compound	space group	method	remark	result
Al₄CO₄ (010)/trigonal Si₃N₄ (101̄0)	-	ML-r²SCAN+rVV10	this method failed a lab check	interfacial work of separation 2.43 J/m2
Sr4TiAl4Pt7	Pmmn	ML-r2SCAN meta-GGA	-	bulk modulus B 80 GPa
Zn (0001)/CrSBr (001)	-	ML-r²SCAN+rVV10	this method failed a lab check	interfacial work of separation 0.34 J/m2
C9H9AuIrN5	P-1	ML-r²SCAN+rVV10	-	m_e* 2.46 m_0